O4Sb2Sn (P42/mbc, #135) by ML-HSE06 => predicted bandgap energy 1.96 eV
TaMn2Te3 bilayer by ML-r²SCAN+rVV10 (remark: this method failed a lab check) => work of adhesion (W_ad) 0.333 J/m2
Ag4Si2Ta (Cmmm, #65), (151) slab by ML-r2SCAN => workfunction 4.45 eV
C28H22Ag2Cl2O8 (P-1), (100) surface by an ML model of the study of adsorption in HSE06+D4 (starting from r²SCAN's structures) => HSE06+D4 adsorption energy of hydrogen 0.04 eV
Bi3Ca2F20K3Sr2 (Cmmm, #65) by ML-r²SCANh => ΔE_f -3.36 eV per atom
Ca3Cu4Sn4 (I-43m, #217) by ML-r2SCAN => plasma frequency 3.48 eV
monolayer WSSe (S side down) on Al(111) by ML-r²SCAN+rVV10 => unrelaxed work of separation W_sep 0.39 J/m2
junction between In0.6875Ga0.3125P0.9375Sb0.0625 and In0.4375Al0.5625As0.5625P0.4375 on a (001) InP substrate by ML-HSE06+SOC (remark: this method failed a lab check) => CBO (In0.4375Al0.5625As0.5625P0.4375 − In0.6875Ga0.3125P0.9375Sb0.0625) 0.43 eV
Al14CCu7Y (P3m1, #156) by ML-r²SCAN, from the Fermi surface => mean intraband plasma frequency 4.02 eV
a-Ca63Pt37 by ML-r2SCAN (remark: a learned potential made the glass) => formation energy E_f -0.65 eV per atom
Pd3B(010) (Pnma)/SrSe(100) (Fm-3m) stack by ML-r²SCAN+rVV10 with HSE06 band edges (remark: this method failed a lab check) => Schottky barrier to the conduction band 1.12 eV
BaNbO4Rb (Pnma, #62), (100) slab by ML-r2SCAN => ionisation energy 4.70 eV
amorphous Ag36Ge16S48 by ML-r²SCAN+rVV10 (remark: a learned potential made the glass) => formation energy E_f -0.18 eV per atom
amorphous Lu0.8Si0.2O1.37N0.15 on 4H-SiC by ML-r²SCAN with hybrid band edges (remark: a learned potential made the glass; this method failed a lab check) => CBO (Lu0.8Si0.2O1.37N0.15 − 4H-SiC) 0.63 eV
Ag2F4Pd (I4/mmm, #139) by ML-r2SCAN => high-frequency dielectric constant 3.38
F7Fe3Li3O (Cc, #9), F vacancy (v_F) diffusion, ion charge: -1, path: the easiest by ML-r²SCAN on a learned potential's paths => migration energy ΔE_m 0.49 eV
P4/mmm FePt(001) on Pm-3m RbAu(110) by ML-r²SCAN+rVV10 (remark: this method failed a lab check) => ideal work of separation (W_sep) 1.57 J/m2
melt-quenched amorphous Zr17Se43Te26S14 by ML-r²SCAN with HSE06's shift (remark: a learned potential made the glass; this method failed a lab check) => predicted optical band gap E_g from the Tauc plot 1.05 eV
Au4IrY5 (P4/mmm, #123), (112) slab by ML-RPBE => energy of oxygen adsorption with the revised Perdew–Burke–Ernzerhof (RPBE) functional -1.94 eV
melt-quenched amorphous B0.6Zr0.4O0.868N0.555 by ML-r²SCAN+rVV10 (remark: a learned potential made the glass) => density ρ 3.83 g cm⁻³
Gd2NCl3 (P-1) by ML-r2SCAN => predicted bandgap energy 3.47 eV
Au3LaZn (Pnma, #62), (100) slab by ML-PBEsol => workfunction 3.93 eV
junction between GaP and In0.1875Al0.3125Ga0.5As0.875Sb0.125 on a (001) InP substrate by ML-HSE06+SOC (remark: this method failed a lab check) => VBO (GaP − In0.1875Al0.3125Ga0.5As0.875Sb0.125) -0.07 eV
Cu4Dy4Ga2S9 (C2/m, #12), neutral missing Cu atom, Cu-rich by ML-r2SCAN => formation energy E_f 0.22 eV